Estimates, from a fitted model

For each compound: ML-estimated band gap energy [eV]; ML-estimated melting point T_m [K]; ML-estimated highest zone-centre phonon frequency [wavenumbers]
Zn$_{0.75}$Mg$_{2.25}$SrTe$_{4}$: 2.2 1300 261
CuYbTbTe$_{3}$: 0.9 1400 168
NbCd2NO7: 3.7 1100 1431
K$_{8}$Cs$_{2}$As$_{2}$I$_{2}$O$_{15}$: 4.2 1000 790
La$_{7}$O$_{12}$: 5.3 2500 460
Al0.9Ga0.1N: 5.7 2500 793
CdTl$_{3}$Al$_{5}$Nd$_{4}$O$_{16}$: 4.0 1600 784
ScNaRb$_{2}$Br$_{6}$: 4.1 940 243
DyAsS$_{4}$: 2.4 1200 441
Zn$_{0.29}$Ni$_{0.71}$In$_{2}$Se$_{4}$: 1.2 1200 256
CsSnCl$_{0.97}$Br$_{2.03}$: 2.1 690 109
Ge$_{0.7}$Pb$_{0.3}$O$_{2}$: 2.7 1400 812
MgSrSiS$_{4}$: 4.1 1400 560
InGaZnSe$_{4}$ [I$\bar{4}$]: 2.2 1300 250
Hg$_{3}$Cd$_{2}$Tl$_{3}$Pr$_{3}$Se$_{11}$: 1.6 1100 207
Rb4CuHgSb2Cl13: 1.9 620 328
Ga2Os: 0.47 1700 286
K4Hg0.75P2Cd0.25: 1.4 930 359
AgTa2PSe10: 1.3 990 414
Fe$_{1.12}$Cr$_{0.88}$O$_{3}$: 1.7 1900 674
Al$_{2}$BaSiO$_{6}$: 6.7 1900 1072
ordered Ce$_{2}$Si$_{0.5}$Sn$_{1.5}$S$_{7}$: 2.1 1400 479
CuAgHf$_{2}$F$_{11}$: 3.9 980 712
AgZnPSe$_{4}$: 2.1 950 397
Sc$_{1.17}$B$_{0.83}$N$_{3}$: 3.4 1600 1925
CdLaKS$_{3}$: 3.2 1400 297
Cu1.8Ni0.2O: 2.4 1400 616
K10Zn0.16Hg3.84Ge4S17: 2.8 980 424
Na$_{2}$GeSb$_{2}$Se$_{6}$: 1.6 760 272
Cd$_{12}$Ge$_{17}$B$_{7.97}$Tl$_{0.03}$O$_{58}$ [P$\bar{4}$]: 4.3 1400 1101
Bi$_{3}$Ag$_{3}$V$_{4}$Se$_{3}$O$_{13}$: 1.5 1100 760
ZnTe$_{0.98}$S$_{0.02}$: 2.2 1500 224